Properties predicted by machine learning for materials that may not exist (not first-principles results).

ML-DFT (r2SCAN) predicts that LaCoRuGe2 (space group I-4m2) has a wavelength (dip in reflectance) of 500 nm.
ML-DFT (r2SCAN) predicts that PrHf2ZrN4 (space group Imma) has a wavelength (dip in reflectance) of 426 nm.